At the ML-r²SCAN+rVV10 level, amorphous Ge44As5Se42Te9 (remark: a learned potential made the glass) shows a volumetric mass density of 4.81 g/cc.

At the ML-r²SCAN+rVV10 level, a-Si0.48Hf0.45Al0.07O0.983N0.655 (remark: a learned potential made the glass) shows a volumetric mass density of 6.16 g/cc.

At the ML-r²SCAN level, a-Co47Fe18B35 (remark: a learned potential made the glass) shows a volumetric mass density of 7.66 g/cc.

According to ML-r²SCAN+rVV10, a-La0.88Lu0.12O1.206N0.196 (remark: a learned potential made the glass) has a volumetric mass density of 6.44 g/cc.